These calculated values have been blurred a little, so none is exact

Calculations on the C–Cr complex (C<sub>Si</sub>–Cr<sub>i</sub>) in silicon (Si) with approximate HSE06 hybrid DFT yield a trap depth E<sub>c</sub> − E<sub>t</sub> (1+/0) of 0.53 eV. Calculations on the N–Si complex (N<sub>O</sub>–Si<sub>La</sub>) in hexagonal lanthanum(III) oxide with approximate HSE06 hybrid DFT yield a trap depth E<sub>c</sub> − E<sub>t</sub> (2+/0) of 3.82 eV. Calculations on the Ti–C complex (Ti<sub>Si</sub>–C<sub>i</sub>) in 4H-silicon carbide with approximate HSE06 hybrid DFT yield a trap depth E<sub>c</sub> − E<sub>t</sub> (0/1-) of 0.61 eV. With approximate HSE06 hybrid DFT, we obtain for a Sr-on-Hf substitution in monoclinic hafnium dioxide (remark: the host may rearrange around Sr_Hf(0)) a trap depth E<sub>c</sub> − E<sub>t</sub> (0/2-) of 4.32 eV. With approximate HSE06 hybrid DFT, we obtain for the Nb–vacancy complex (Nb<sub>Zr</sub>–V<sub>O</sub>) in baddeleyite (zirconium oxide) a trap depth E<sub>c</sub> − E<sub>t</sub> (1-/2-) of -0.05 eV. Calculations on a Be-on-Al substitution in aluminum nitride (AlN) with approximate HSE06 hybrid DFT yield a trap depth E<sub>c</sub> − E<sub>t</sub> (0/1-) of 4.58 eV. Calculations on the As–C complex (As<sub>Ga</sub>–C<sub>As</sub>) in gallium(III) arsenide (GaAs) with approximate HSE06 hybrid DFT yield a trap depth E<sub>c</sub> − E<sub>t</sub> (0/1-) of 0.32 eV. With approximate HSE06 hybrid DFT, we obtain for the Na–vacancy complex (Na<sub>Ca</sub>–V<sub>F</sub>) in fluorite calcium fluoride a trap depth E<sub>c</sub> − E<sub>t</sub> (1-/2-) of 0.5 eV. Calculations on the Sc–Y complex (Sc<sub>Hf</sub>–Y<sub>Zr</sub>) in ordered Hf<sub>0.5</sub>Zr<sub>0.5</sub>O<sub>2</sub> [Pc] (compositionally ordered alloy) with approximate HSE06 hybrid DFT (remark: the host may rearrange around Sc_Hf–Y_Zr(+2); the host may rearrange around Sc_Hf–Y_Zr(+1)) yield a trap depth E<sub>c</sub> − E<sub>t</sub> (2+/1+) of 5 eV. With approximate HSE06 hybrid DFT, we obtain for the Mg–O complex (Mg<sub>Si</sub>–O<sub>N</sub>) in beta-silicon nitride [P6<sub>3</sub>/m] (remark: the host may rearrange around Mg_Si–O_N(-3)) a trap depth E<sub>c</sub> − E<sub>t</sub> (1-/3-) of 0.31 eV. Calculations on the Ge–O complex (Ge<sub>C</sub>–O<sub>C</sub>) in cubic diamond (carbon) with approximate HSE06 hybrid DFT yield a trap depth E<sub>c</sub> − E<sub>t</sub> (1+/0) of 3.4 eV. Calculations on the B–Ga complex (B<sub>Mg</sub>–Ga<sub>Mg</sub>) in magnesia (MgO) with approximate HSE06 hybrid DFT (remark: B_Mg–Ga_Mg(-2) has rearranged away from the named sites) yield a trap depth E<sub>c</sub> − E<sub>t</sub> (0/2-) of 1.03 eV. Calculations on the As–Zn complex (As<sub>N</sub>–Zn<sub>Ga</sub>) in gallium(III) nitride (GaN) with approximate HSE06 hybrid DFT (remark: As_N–Zn_Ga can rearrange into a lower defect) yield a trap depth E<sub>c</sub> − E<sub>t</sub> (0/1-) of 1.56 eV. With approximate HSE06 hybrid DFT, we obtain for the Cl–P complex (Cl<sub>Te</sub>–P<sub>Te</sub>) in cadmium telluride (CdTe) (remark: the host may rearrange around Cl_Te–P_Te(+2)) a trap depth E<sub>c</sub> − E<sub>t</sub> (2+/0) of 0.88 eV.